# A fitted model's guesses (not simulated directly)

[ML-r2SCAN] strontium mercury antimonide Sr2HgSb2 in Ibam: ΔH_f = -0.93 eV/atom
[ML-r2SCAN] Hf2N2Po in I4/mmm: ΔH_f = -1.55 eV/atom